Properties predicted by machine learning for real and hypothetical materials.

Crystal	Symmetry	Theory	B0 [GPa]
Ra2Ca8CoAs2O16	P1	ML-r²SCAN	107
KSbIr2Au2S6	Pnma	ML-r2SCAN+D4	65
Pd3Pt3Sn2	Pmmm	ML-r²SCAN	195
W6Mo6C	Fd-3m	ML-r²SCAN	313
Au2HfAl	Fm-3m	ML-r²SCAN	157
Nb4As7Te17	P3	ML-r2SCAN+D4	22.1
Ge7MoTe16	C2	ML-r²SCAN	15.7
NbNTe	R-3m	ML-r2SCAN+rVV10	58
AcWO4	Cmcm	ML-r²SCAN	142
SrLa3Mg4	Pmmm	ML-r²SCAN	29.6
Ca3Sn13	P4/mbm	ML-r²SCAN	46.0
SrCaInPt	Amm2	ML-r²SCAN	42.6